ML estimates for known or invented materials (not calculations).

Crystal, Symmetry, Case, Functional, Remark, Result
CuBe2AlS4, Pc, "(001) surface, from the bulk band edges", ML-hybrid DFT (HSE06), -, ionisation energy 6.6 eV
AcMg₂GeN, "Cmcm, no. 63", -, ML-hybrid DFT (HSE06), -, estimated VBM–CBM gap 0.0 eV
ScIr₄Al₈, "I4/mmm, no. 139", -, ML-DFT (r2SCAN), -, Drude plasma energy ħΩ_p 4.1 eV
ZnPd2O3, I-4m2, -, ML-hybrid DFT (HSE06), -, estimated VBM–CBM gap 1.9 eV
B2SbPd3Pt4, I4/m, -, ML-DFT (r2SCAN), -, Drude plasma energy ħΩ_p 4.1 eV
ScHf, "Pmma, no. 51", -, "ML-r²SCAN, from the Fermi surface", -, mean plasma frequency 3.1 eV
ZnAl₂O₄, "Fd3̄m, no. 227", "(111)-oriented surface, from the bulk band edges", ML-hybrid DFT (HSE06), -, ionisation energy 5.5 eV
Rh₂Mo₂CrAlSi₂, "I4/m, no. 87", -, ML-DFT (r2SCAN), -, shear modulus of elasticity 110 GPa
HfZr₆N₈, "Fm3̄m, no. 225", (100)-oriented surface, ML-RPBE, -, O adsorption energy (RPBE) -0.4 eV
amorphous Si81Ge19 oxide, -, -, ML-r²SCAN with HSE06's shift, a learned potential made the glass; this method failed a lab check, estimated Tauc bandgap Eg 6.2 eV
Immm Na2PtO2(001) on Fm-3m HgF2(110), -, -, ML-r²SCAN+rVV10, this method failed a lab check, work of interfacial separation 1.6 J/m2
Na₄Ag₂O, "I4/mmm, no. 139", "interstitial O diffusion, path: the easiest", ML-r²SCAN on a learned potential's paths, -, Em 0.7 eV
TiH₂–AlGaN₂(0001) interface, -, -, ML-r²SCAN with HSE06 band edges, this method failed a lab check, Ec − EF at the interface 1.5 eV
Ca₂InPaS₆, "P2₁/c, no. 14", -, ML-DFT (r2SCAN), -, static dielectric constant ε0 21
Rh₃Al in contact with Al₂O₃, -, -, ML-DFT (r2SCAN), a learned potential made the glass, unrelaxed W_sep 1.7 J/m2
BaSiAt₆, "R3̄m, no. 166", Pd_Si center, ML-hybrid DFT (HSE06), further charges may be stable, ε(+1/0) − Ev 0.0 eV
ZnCoRhO₄, "Imma, no. 74", -, ML-DFT (r2SCAN), -, electron band mass 0.8 m0
amorphous 38.9Y₂O₃·61.1ZrO₂, -, -, ML-DFT (r2SCAN), a learned potential made the glass, DC dielectric constant 21
Y₂Sc₃Cu₂Si, "I4̄m2, no. 119", (116)-oriented surface, ML-DFT (r2SCAN), -, adsorption energy of H₂O calculated with the r²SCAN functional -1.2 eV
BeSnP2, Pmc21, -, ML-DFT (r2SCAN), -, formation energy -0.3 eV/atom
Y₂AlH₂, "I4/mmm, no. 139", (105)-oriented surface, ML-DFT (r2SCAN), -, electron work function 3.3 eV
NiTiO₃, "Pnma, no. 62", V_O center, ML-DD-RSH-CAM, further charges may be stable, ε(+1/0) − Ev 3.7 eV
HfPd3 on c-BN(001), -, -, ML-r²SCAN with HSE06 band edges, this method failed a lab check, Ec − EF at the interface 3.3 eV
RaTiO₃, "R3m, no. 160", "V_Ra⁰ center, Ra-rich", ML-r²SCAN+U, -, ΔEf 9.5 eV
cubic TiRu(110)/cubic GaP(100) stack, -, -, ML-r²SCAN+rVV10, this method failed a lab check, work of interfacial separation 3.1 J/m2
Sr₅ZnAl₄, "P4/mmm, no. 123", -, ML-DFT (r2SCAN), -, estimated VBM–CBM gap 0.0 eV
AgNi₂TeO₆, "R3, no. 146", -, ML-r²SCAN+U, -, formation energy -1.0 eV/atom
La₂ZnNiPd₃Pt₃, "C2/m, no. 12", -, ML-DFT (r2SCAN), -, estimated VBM–CBM gap 0.0 eV
TlCrO₃F, "Cc, no. 9", -, ML-DFT (r2SCAN), -, electron band mass 5 m0
LiYF₄(101) (scheelite structure) covered by Rh(001), -, -, ML-r²SCAN+rVV10 with HSE06 band edges, -, Ec − EF at the interface 4.6 eV
amorphous SiO₂/HfO₂ stack with an oxide layer whose cations are 50% lanthanum and 50% molybdenum, -, -, ML-DFT (r2SCAN), a learned potential made the glass; this method failed a lab check; the HfO2 is largely crystalline, change in threshold voltage -0.44 V
Cd₂P₃Cl, "C2/c, no. 15", (021)-oriented surface, ML-DFT (r2SCAN), -, ionisation energy 5.4 eV